Estimates for ideal, clean interfaces

When P-6m2 NbN(10-10) on R-3 BaSnF6(01-12) is calculated with ML-predicted r²SCAN+rVV10 (remark: this method failed a lab check: work of separation), the work of separation (WoS) is 0.6 J/m^2. When Na(100) (Im-3m) grown on TiB2(10-11) (P6/mmm) is calculated with ML-predicted r²SCAN+rVV10, the work of separation (WoS) is 1.2 J/m^2. When Fm-3m Rh(111) on I-42m Zr3GeO8(101) is calculated with ML-predicted r²SCAN+rVV10 (remark: this method failed a lab check: work of separation), the work of separation (WoS) is 1.6 J/m^2. We ran ML-predicted r²SCAN+rVV10 on SrZrO3(100) (Pm-3m) grown on AgIn5Se8(001) (P-42m) and found that its work of separation (WoS) is 0.7 J/m^2. We ran ML-predicted r²SCAN+rVV10 on Cu2SiS3(010) (Cc) grown on InGaAs2(100) (P-4m2) [zincblende (110)] and found that its work of separation (WoS) is 0.5 J/m^2. When P6/mmm NbAu2(10-11) on P63/mmc LaSeF(10-10) is calculated with ML-predicted r²SCAN+rVV10 (remark: this method failed a lab check: work of separation), the work of separation (WoS) is 1 J/m^2. When RbLuSe2(0001) (R-3m) grown on Na2S(111) (Fm-3m) is calculated with ML-predicted r²SCAN+rVV10, the work of separation (WoS) is 0.5 J/m^2. We ran ML-predicted r²SCAN+rVV10 on PdF4(110) (Fdd2) grown on CdCl2(0001) (R-3m) and found that its work of separation (WoS) is 0.2 J/m^2. We ran ML-predicted r²SCAN+rVV10 on P63/mmc ZrNi3(10-10) on I4/mmm Sr2TiO4(110) (remark: this method failed a lab check: work of separation) and found that its work of separation (WoS) is 1.7 J/m^2. We ran ML-predicted r²SCAN+rVV10 on Zr2Si(101) (I4/mcm) grown on Pt2Si(101) (I4/mmm) and found that its work of separation (WoS) is 3.9 J/m^2. When P63/mmc Ta4AlC3(0001) on R-3m SrSn2As2(0001) is calculated with ML-predicted r²SCAN+rVV10, the work of separation (WoS) is 1.8 J/m^2. When R-3m PdCoO2(0001) on P3121 AlPO4(0001) is calculated with ML-predicted r²SCAN+rVV10 (remark: this method failed a lab check: work of separation), the work of separation (WoS) is 2.4 J/m^2. When Fm-3m YSb(100) on P3121 IrGe4(10-11) is calculated with ML-predicted r²SCAN+rVV10, the work of separation (WoS) is 1.4 J/m^2. When CoPt(001) (P4/mmm) grown on TlInSe2(100) (I4/mcm) is calculated with ML-predicted r²SCAN+rVV10 (remark: this method failed a lab check: work of separation), the work of separation (WoS) is 1.9 J/m^2. When PdGe(011) (Pnma) grown on Yb(100) (Fm-3m) is calculated with ML-predicted r²SCAN+rVV10, the work of separation (WoS) is 2.6 J/m^2. When V3B2(100) (P4/mbm) grown on LuMg(100) (Pm-3m) is calculated with ML-predicted r²SCAN+rVV10, the work of separation (WoS) is 3.7 J/m^2. When I-4 Ni3P(110) on Fm-3m NdSe(100) is calculated with ML-predicted r²SCAN+rVV10, the work of separation (WoS) is 2 J/m^2. When P63/mmc Sr(0001) on Pnma PdGe(101) is calculated with ML-predicted r²SCAN+rVV10, the work of separation (WoS) is 2.2 J/m^2. When WC(11-20) (P-6m2) grown on Al4C3(0001) (R-3m) is calculated with ML-predicted r²SCAN+rVV10 (remark: this method failed a lab check: work of separation), the work of separation (WoS) is 2.6 J/m^2. We ran ML-predicted r²SCAN+rVV10 on Pnma LaRhO3(110) on P63mc BeO(0001)B and found that its work of separation (WoS) is 3 J/m^2. We ran ML-predicted r²SCAN+rVV10 on Au(111) on Mo2B(101) (CuAl2 structure) (remark: this method has passed no lab check, and failed one on pairs that react) and found that its interfacial cleavage energy is 3.2 J/m^2. When TmAu(100) (Pm-3m) grown on Al2O3(0001) (R-3c) is calculated with ML-predicted r²SCAN+rVV10 (remark: this method failed a lab check: work of separation), the work of separation (WoS) is 2.2 J/m^2. When PbClF(001) (P4/nmm) grown on SnF4(001) (I4/mmm) is calculated with ML-predicted r²SCAN+rVV10, the work of separation (WoS) is 0.3 J/m^2. We ran ML-predicted r²SCAN+rVV10 on RbCl(110) (Fm-3m) grown on GdNbO4(110) (C2/c) and found that its work of separation (WoS) is 0.8 J/m^2. We ran ML-predicted r²SCAN+rVV10 on SnNb2O6(100) (C2/c) grown on Sr4P2O(101) (I4/mmm) and found that its work of separation (WoS) is 1.2 J/m^2. We ran ML-predicted r²SCAN+rVV10 on ScGe(010) (Cmcm) grown on ZnCl2(100) (Pna21) (remark: this method failed a lab check: work of separation) and found that its work of separation (WoS) is 1.1 J/m^2. We ran ML-predicted r²SCAN+rVV10 on Mo3Si(111) (Pm-3n) grown on HfC(100) (Fm-3m) and found that its work of separation (WoS) is 3 J/m^2. When MnAl(001) (P4/mmm) grown on KMgF3(100) (Pm-3m) is calculated with ML-predicted r²SCAN+rVV10 (remark: this method failed a lab check: work of separation), the work of separation (WoS) is 0.7 J/m^2. When MoO2(101) (P42/mnm) grown on FePd(101) (P4/mmm) is calculated with ML-predicted r²SCAN+rVV10, the work of separation (WoS) is 2 J/m^2. When the La(001)/rock salt-type HfC(001) interface is calculated with ML-predicted r²SCAN+rVV10 (remark: this method has passed no lab check, and failed one on pairs that react), the interfacial cleavage energy is 1.9 J/m^2. We ran ML-predicted r²SCAN+rVV10 on Nb(100) (Im-3m) grown on ZnAs(100) (Pbca) (remark: this method failed a lab check: work of separation) and found that its work of separation (WoS) is 3.3 J/m^2. We ran ML-predicted r²SCAN+rVV10 on Ti2GaC(0001) (P63/mmc) grown on Ge(111) (Fd-3m) (remark: this method failed a lab check: work of separation) and found that its work of separation (WoS) is 3.4 J/m^2.